{"compound": "Re(0001) on top of scheelite-type SrMoO4(112)", "method": "ML-r2SCAN+rVV10 with HSE06 band edges", "Schottky barrier Φ_n [eV]": 0.99}
{"compound": "Pt(001) on top of WSi-terminated W5Si3-type W5Si3(110)", "method": "ML-r2SCAN+rVV10", "remark": "this method failed a lab check", "work of separation (WoS) [J/m^2]": 5.50}